crystal, symmetry, system, functional, remark, result
Ga5RuO4, P21/m, -, ML-r2SCAN, -, plasma frequency 2.46 eV
LaNi5 on ZnO(000-1), -, -, ML-r²SCAN with HSE06 band edges, this method failed a lab check, electron barrier -0.02 eV
In4Sn3O12, "P1, No. 1", "Al_Sn center, optimal growth conditions for forming the defect", ML-r²SCAN with HSE06 band edges, further charges may be stable, formation energy with Fermi level in mid gap 1.70 eV
melt-quenched amorphous 55.3SiO2–27.1ZrO2–11.2Al2O3–6.5B2O3 (mol%), -, -, ML-r²SCAN+rVV10, a learned potential made the glass, Young's modulus 76 GPa
BiS2(110) [C2/m] covered by Re(0001) [P63/mmc], -, -, ML-r²SCAN+rVV10 with HSE06 band edges, this method failed a lab check, electron barrier 0.48 eV
a-Ta0.6Tb0.4O2.1/4H-SiC interface, -, -, ML-r²SCAN with hybrid band edges, a learned potential made the glass; this method failed a lab check; 4f levels left out, electron barrier 0.31 eV
Na9Gd4Sb3Se3O7, R3m, -, ML-r2SCAN, -, energy of formation -2.07 eV/atom
ZnGa2S4(100) [I-4] covered by Ag(110) [Fm-3m], -, -, ML-r²SCAN+rVV10 with HSE06 band edges, this method failed a lab check, electron barrier 1.60 eV